Estimates, from a fitted model

For each compound: ML-estimated total thermal conductivity [W/m·K]; ML-estimated volume per atom [Å³]; ML-estimated Debye temperature [K]; ML-estimated Young's modulus [GPa]
CaZr2O5: 4.1 12.86 561 204
Tm₆FeSb₁.₇₅Bi₀.₂₅: 1.6 25.7 212 93
YSeP: 2.6 21.3 340 117
Ba₀.₅₃Sr₀.₄₇SnO₃: 3.8 13.57 514 229
BeI₁.₉Br₀.₁: 2.0 33.7 144 20.6
cubic Lu₃Bi₅O₁₂ (Ia3̄d): 1.8 15.44 289 115
Sb₄C₃: 9 21.2 183 37.5
cubic Y₂Se₃ (Ia3̄): 3.4 28.0 247 69
TaSbPd: 4.7 18.45 216 120
CrAs₂: 6.4 16.08 431 195
BaMn(BO₃)₂: 3.6 11.82 411 101
CsInO₂: 3.0 19.82 249 69
DySn₄As₁₂: 4.0 23.2 245 73
monoclinic K₂TiO₃ (C2/c): 2.3 16.70 362 60
TiTe₀.₅S₁.₅: 2.7 21.1 268 57
Na₃GaBi₂: 1.0 29.3 164 28.9
Sc₀.₀₆Al₀.₉₄Sb: 13 29.0 284 67
Cd₀.₆₇Sr₀.₃₃F₂: 2.1 14.63 312 73
tetragonal Ag₀.₅Co₀.₄₅Ga₀.₁₅In₀.₈₅Te₂ (I4̄2d): 1.2 30.4 171 42.0
CoInTe2: 1.9 25.3 182 55
Ca₂.₈₈Fe₀.₁₂Al₂Si₃O₁₂H₀.₂₈: 5.8 10.38 803 249
cubic HfPPt (F4̄3m): 6.5 15.85 271 177
Cu₃NbTe₃.₈₉O₀.₁₁: 2.7 25.7 210 54
Mg₂Ge₀.₈₄Si₀.₁₆: 4.0 21.6 493 104
SbP3S9: 1.6 24.6 206 24.6
Sr₉Sn₃N₂: 0.9 31.0 236 62
Ba₀.₆F₂.₄La₀.₀₀₁: 1.3 15.32 220 34.5
BaGd₂BeO₅: 1.8 13.26 399 172
Ti₁.₀₀₇S₁.₈Se₀.₂: 3.1 19.40 323 69
NaEuTiO₄: 3.5 12.68 444 150
Sr2.958Na0.0006Al1.94Pd0.0024Si3Fe0.099O12: 4.7 11.64 650 209
Tl₃SbCl₆: 0.33 30.2 127 18.3